{"formula": "Rh3Ga", "sg": "Fddd", "case": "(110) surface", "xc": "ML-DFT (r2SCAN)", "meta-GGA (r2SCAN) adsorption energy for *O [eV]": 0.39}
{"formula": "B7Te6", "sg": "P-1", "case": "(110) surface", "xc": "ML-RPBE", "DFT (RPBE) adsorption energy for H* [eV]": 0.30}
{"formula": "Pt3Ag2Au4", "sg": "C2/m", "case": "(20-1) face", "xc": "an ML model of the study of adsorption in HSE06 (starting from r²SCAN+rVV10's structures)", "HCOO adsorption energy (HSE06) [eV]": -0.72}
{"formula": "Tb2Co2Te", "sg": "P63/mmc", "case": "(0001) face", "xc": "ML-DFT (r2SCAN)", "meta-GGA (r2SCAN) adsorption energy for *N [eV]": -1.64}
{"formula": "Sc4MnNi", "sg": "F-43m", "case": "(110) face", "xc": "ML-RPBE", "RPBE adsorption energy of CO [eV]": -2.60}
{"formula": "ordered InP0.5As0.5", "sg": "I-42d", "case": "(110) face", "xc": "ML-DFT (r2SCAN)", "r²SCAN adsorption energy of OOH [eV]": 3.46}
{"formula": "Ti7Pt10Ga3", "sg": "Cm", "case": "(001) face", "xc": "ML-DFT (r2SCAN)", "r²SCAN adsorption energy of OH [eV]": -1.12}
{"formula": "MgCoIn5", "sg": "P4/mmm", "case": "(102) face", "xc": "ML-RPBE", "DFT (RPBE) adsorption energy for H* [eV]": -0.04}
{"formula": "Ti2Fe", "sg": "Fd-3m", "case": "(110) face", "xc": "ML-DFT (r2SCAN)", "meta-GGA (r2SCAN) adsorption energy for *S [eV]": -3.86}
{"formula": "Co2AlGe", "sg": "Fm-3m", "case": "(110) face", "xc": "an ML model of the study of adsorption in HSE06+D4 (starting from r²SCAN's structures)", "S* adsorption energy ΔE_ads (hybrid DFT, HSE06+D4) [eV]": -2.01}
{"formula": "Ag2CoSn3Se8", "sg": "R-3m", "case": "(10-14) face", "xc": "ML-RPBE", "DFT (RPBE) adsorption energy for H* [eV]": -0.27}
{"formula": "PaOs3B", "sg": "P63/mmc", "case": "(0001) face", "xc": "ML-RPBE", "DFT (RPBE) adsorption energy for N* [eV]": -1.22}
{"formula": "TiFeNi2", "sg": "P4/mmm", "case": "(110) face", "xc": "an ML model of the study of adsorption in HSE06 (starting from r²SCAN's structures)", "H adsorption energy (HSE06) [eV]": -0.88}
{"formula": "LiCuFeO4", "sg": "Imma", "case": "(110) face", "xc": "ML-RPBE", "DFT (RPBE) adsorption energy for H* [eV]": -1.82}
{"formula": "NbTlIn2PbBr10", "sg": "P-1", "case": "(101) surface", "xc": "an ML model of the study of adsorption in HSE06 (starting from r²SCAN+rVV10's structures)", "CO adsorption energy (HSE06) [eV]": -0.11}
{"formula": "La4Bi2AsN2", "sg": "C2/m", "case": "(310) face", "xc": "ML-BEEF-vdW, on RPBE's structures", "CO adsorption energy (BEEF-vdW) [eV]": -0.85}
{"formula": "Nb5Si4", "sg": "P41212", "case": "(110) face", "xc": "ML-RPBE", "DFT (RPBE) adsorption energy for O* [eV]": -1.60}
{"formula": "Ni4Pt5", "sg": "C2/m", "case": "(010) face", "xc": "an ML model of the study of adsorption in HSE06+D4 (starting from r²SCAN's structures)", "H* adsorption energy ΔE_ads (hybrid DFT, HSE06+D4) [eV]": -0.76}
{"formula": "Pd5Se4", "sg": "P21/c", "case": "(021) face", "xc": "ML-RPBE", "DFT (RPBE) adsorption energy for H* [eV]": 0.11}
{"formula": "Ti2Rh3", "sg": "Cmcm", "case": "(010) face", "xc": "an ML model of the study of adsorption in HSE06+D4 (starting from r²SCAN's structures)", "O* adsorption energy ΔE_ads (hybrid DFT, HSE06+D4) [eV]": -1.39}
{"formula": "Ba4Pb3O10", "sg": "I4/mmm", "case": "(001) face", "xc": "ML-RPBE", "DFT (RPBE) adsorption energy for O* [eV]": 2.98}
{"formula": "FrIn3O5", "sg": "Pnma", "case": "(101) surface", "xc": "ML-RPBE", "DFT (RPBE) adsorption energy for O* [eV]": 2.77}
{"formula": "Rh2Cu6Sn", "sg": "P-3m1", "case": "(10-10) surface", "xc": "ML-DFT (r2SCAN)", "r²SCAN adsorption energy of COOH [eV]": -1.17}
{"formula": "TaNi4La", "sg": "P63mc", "case": "(10-10) face", "xc": "ML-RPBE", "DFT (RPBE) adsorption energy for N* [eV]": -1.44}